Ba17LaGePb9 (P-3m1)
functional: ML-r2SCAN+rVV10
plasma frequency: 0.8 eV

Ba3GaPt2O9 (P-3m1)
functional: ML-r2SCAN
plasma frequency: 1.4 eV

Mg2Ni2Cu (P4/mbm)
functional: ML-r2SCAN
plasma frequency: 4.8 eV

ordered Y3MgTe0.5Se1.5 (C2/m)
functional: ML-r2SCAN+rVV10
plasma frequency: 2.4 eV

Y4SiN3 (P6_3/mmc)
functional: ML-r2SCAN
plasma frequency: 3.1 eV

NpCu2B2 (I4/mmm)
functional: ML-r2SCAN
plasma frequency: 3.3 eV

LuMg2Ir (Cmcm)
functional: ML-r2SCAN
plasma frequency: 4.1 eV

CaAlZr (R-3m)
functional: ML-r2SCAN+rVV10
plasma frequency: 2.7 eV

Ca2Mn4FeNi2Sn4 (Cm)
functional: ML-r2SCAN
plasma frequency: 2.0 eV

Au2CoSi2 (Immm)
functional: ML-r2SCAN
plasma frequency: 4.7 eV

NbMnSi (Pnma)
functional: ML-r2SCAN
plasma frequency: 2.2 eV

Mg5Pd4Y (P4/mmm)
functional: ML-r2SCAN
plasma frequency: 5.3 eV

Fe4Zn3 (I4/mmm)
functional: ML-r2SCAN
plasma frequency: 5.9 eV

HfPd3 (R-3m)
functional: ML-r2SCAN
plasma frequency: 2.6 eV

Lu4Sc2Hf4C8Bi (P2/m)
functional: ML-r2SCAN
plasma frequency: 2.8 eV

Se3Au2Ge (P-3m1)
functional: ML-r2SCAN
plasma frequency: 2.7 eV